Learned estimates of DFT results for known or invented materials (not calculations).

| compound | symmetry | case | functional | remark | result |
|---|---|---|---|---|---|
| Mg2Ti3O2N3 | I4/mmm | (114) surface plane | ML-DFT (r2SCAN) | - | surface energy 1.42 J/m² |
| junction between β-(InxGa1−x)2O3 (x = 0.125) and β-(AlxGa1−x)2O3 (x = 0.375) on a (010) β-Al0.5Ga1.5O3 substrate | - | - | an ML model of a dielectric-dependent hybrid with spin–orbit coupling | this method failed a lab check | hole barrier from the first layer into the second -0.03 eV |
| amorphous SiO2/HfO2 with an oxide layer of 75% Sn and 25% P | - | - | ML-DFT (r2SCAN) | a learned potential made the glass; this method failed a lab check; the HfO2 is largely crystalline | threshold shift -0.159 V |
| a-In30.8Ga5.2Al4O60 | - | - | ML-r2SCAN+rVV10 | a learned potential made the glass | density 6.40 g/cm³ |
| Ag2BaSnS4(001)/Ga4GeO8(001) | - | - | ML-r2SCAN+rVV10 with HSE06 band edges | - | valence offset (film less substrate) 3.46 eV |
| junction between Al0.125Ga0.875As0.375P0.625 and GaAs1−xPx (x = 0.5) on a (001) GaAs substrate | - | - | ML-HSE06 with spin–orbit coupling | this method failed a lab check | electron barrier from the first layer into the second 0.08 eV |
| AgInTeSe | Cc | Sn on In's site | ML-r2SCAN+rVV10 with HSE06 band edges | further charges may be stable | transition level above valence band (+1/0) 0.89 eV |
| strontium nitride bromide (10-11)/gallium phosphate (10-10) | - | - | ML-r2SCAN+rVV10 with HSE06 band edges | - | valence offset (film less substrate) 5.07 eV |
| ruthenium(10-11)–1L-WSi2N4 interface | - | - | ML-r2SCAN+rVV10 | - | unrelaxed work of separation 0.61 J/m² |
| Zn3Al10 | P6_3/mmc | neutral Zn-site vacancy, μ_Zn at the Zn-rich limit | ML-DFT (r2SCAN) | - | formation energy 0.27 eV |
| NaGeNbO5 | Pnma | (001) surface | ML-r2SCAN+rVV10 | - | ionization potential 6.84 eV |
| SrS2 | C2/c | at 300 K | ML-r2SCAN+rVV10 | - | isotopically pure lattice thermal conductivity 4.6 W/(m K) |